Estimates for ideal, clean interfaces

P63/mmc PtSn(10-11) on P-6m2 TaN(10-10) was studied in ML-r2SCAN+rVV10, where its work of separation equals 1.43 J/m².
Within ML-r2SCAN+rVV10, a Bi(0001) [R-3m]/RbDyS2(10-11) [R-3m] junction (remark: this method failed a lab check: work of separation) is found to have a work of separation of 0.33 J/m².
Within ML-r2SCAN+rVV10, a NdMg2(110) [Fd-3m]/LaRh(010) [Cmcm] junction is found to have a work of separation of 1.49 J/m².
Within ML-r2SCAN+rVV10, a TiSi2(010) [Cmcm]/RbNdO2(10-14) [R-3m] junction (remark: this method failed a lab check: work of separation) is found to have a work of separation of 1.08 J/m².
Within ML-r2SCAN+rVV10, a TiC(100) [Fm-3m]/LiGa(111) [Fd-3m] junction is found to have a work of separation of 1.6 J/m².
Within ML-r2SCAN+rVV10, Fd-3m ScNi2(100) on Pm-3m CoGa(110) is found to have a work of separation of 3.51 J/m².
Within ML-r2SCAN+rVV10, I-4 Ni3P(110) on Pnma TiSi(110) is found to have a work of separation of 2.98 J/m².
Within ML-r2SCAN+rVV10, P63/mmc CuS(0001) on P63mc ZnS(10-10) (remark: this method failed a lab check: work of separation) is found to have a work of separation of 1.07 J/m².
P63/mmc La(0001) on R-3m HgIn(01-12) was studied in ML-r2SCAN+rVV10, where its work of separation equals 2.02 J/m².
Within ML-r2SCAN+rVV10, a V3B2(100) [P4/mbm]/GaO2H(100) [Pnma] junction (remark: this method failed a lab check: work of separation) is found to have a work of separation of 1.43 J/m².
a TiAl(001) [P4/mmm]/Ti2O(10-10) [P-3m1] junction was studied in ML-r2SCAN+rVV10, where its work of separation equals 4.48 J/m².
a K2UO4(001) [I4/mmm]/SrAs(10-10) [P-62m] junction was studied in ML-r2SCAN+rVV10, where its work of separation equals 0.45 J/m².